Estimates from a network trained on simulations

[ML-r2SCAN] TiZr–a-Al₂O₃ interface, interfacial oxygen 4.5 nm⁻² (remark: a learned potential made the glass): rigid work of separation = 3.0 J m⁻²
[ML-r2SCAN] crystalline Mo3Be on amorphous Al2O3 (remark: a learned potential made the glass): rigid work of separation = 2.3 J m⁻²
[ML-r2SCAN] largely disordered La–a-SiO₂ interface (remark: a learned potential made the glass): rigid work of separation = 3.4 J m⁻²
[ML-r2SCAN] Au₃Ca–a-HfO₂ interface (remark: a learned potential made the glass): rigid work of separation = 1.9 J m⁻²
[ML-r2SCAN] largely disordered Zr₃Cu–a-ZrO₂ interface, interfacial oxygen 4.5 nm⁻² (remark: a learned potential made the glass): rigid work of separation = 3.9 J m⁻²
[ML-r2SCAN] TlSr–a-Al₂O₃ interface (remark: a learned potential made the glass): rigid work of separation = 1.8 J m⁻²
[ML-r2SCAN] crystalline Zr3NbN4 on amorphous ZrO2 with 7 O/nm² between them (remark: a learned potential made the glass): rigid work of separation = 5.0 J m⁻²
[ML-r2SCAN] Mo₃Al–a-HfO₂ interface (remark: a learned potential made the glass): rigid work of separation = 2.3 J m⁻²
[ML-r2SCAN] CdNb–a-HfO₂ interface (remark: a learned potential made the glass): rigid work of separation = 0.8 J m⁻²
[ML-r2SCAN] Ag₃Sn–a-HfO₂ interface (remark: a learned potential made the glass): rigid work of separation = 0.5 J m⁻²
[ML-r2SCAN] CrIr on amorphous SiO2 (remark: a learned potential made the glass): rigid work of separation = 1.1 J m⁻²
[ML-r2SCAN] CoSc–a-HfO₂ interface (remark: a learned potential made the glass): rigid work of separation = 3.6 J m⁻²